Estimates, from a fitted model

# ML-estimated bandgap [electronvolts]; ML-estimated static relative permittivity; ML-estimated volume modulus [GPa]; ML-estimated atomic volume [Å³ per atom]; ML-estimated highest phonon frequency [cm-1]
Cs₂HgS₂ 3.31, 7.8, 15.7, 37.2, 340
Rb₀.₉₉Tc₀.₀₁Sb 0.72, 11.5, 14.4, 42.1, 176
Sr₀.₂Ca₀.₈B₆ 1.27, 12.2, 165, 10.33, 1267
BaLa2CoP4Se11 1.40, 14.7, 39.3, 25.7, 412
Al₀.₆₂In₀.₃₈N 3.31, 10.3, 174, 12.08, 768
Cs₂Ce₃(SbS₅)₂ 1.84, 17.4, 27.0, 28.7, 380
TlP0.6As0.4S3 2.31, 15.6, 19.5, 25.1, 582
Ta₂PtS₆ 0.74, 24.2, 54, 19.25, 411
Cs₂P₂PdS₆ 2.13, 6.9, 13.4, 28.8, 637
PbMo0.04Te0.96O3 3.26, 29.6, 39.8, 16.92, 742
InAs₀.₀₂Sb₀.₉₈ 0.17, 16.9, 46.8, 34.0, 189
BiS₀.₂₆Se₀.₇₄I 1.30, 39.4, 23.3, 31.5, 248
Cd2LaO6P 4.14, 14.0, 110, 13.45, 1027
EuIr4B2Ge4 0.47, 23.8, 184, 15.43, 610
BaBi₂S₄ 1.32, 40.9, 31.0, 27.3, 302
Na₃Te 2.01, 9.7, 19.2, 29.6, 168
NaSb0.98S0.02 0.87, 17.0, 20.7, 29.9, 212
CaIF 6.21, 8.3, 24.4, 25.0, 343
Cc Na2HgGe2Se6 2.14, 11.6, 23.5, 26.9, 325
Na2ZnSiTe4 1.51, 14.1, 24.0, 28.8, 355
CaZn₀.₉Ni₀.₁SO 3.14, 11.6, 73, 17.16, 614
Li₂O₀.₁₈S₀.₈₂ 4.45, 8.3, 44.9, 13.90, 479
Cd₀.₈₅Mg₀.₁₅Se 2.06, 9.2, 52, 27.6, 281
Ba₂.₈Mg₀.₂Al₂N₄ 2.47, 22.0, 86, 17.40, 743
Ba₄Y₂O₉ 2.12, 18.6, 98, 17.34, 563
Cs₃Al₅Sn₆P₂S₂₆ 2.70, 10.0, 23.0, 26.5, 598
NiPt(BO₃)₂ 2.75, 7.9, 186, 9.09, 1195
CoC₂S₂N₁.₈₈O₀.₁₂ 3.11, 6.3, 19.6, 17.12, 2250
Ga₀.₆₈In₀.₃₂As₀.₂Sb₀.₈ 0.49, 16.2, 58, 28.8, 241
SmP₀.₉₅As₀.₀₅O₄ 7.49, 10.2, 140, 12.10, 1057
Sr₃RhS₄Cl 1.76, 11.2, 47.6, 23.7, 391
Ba₂HgSe₀.₁S₄.₉ 2.33, 12.5, 36.8, 27.6, 417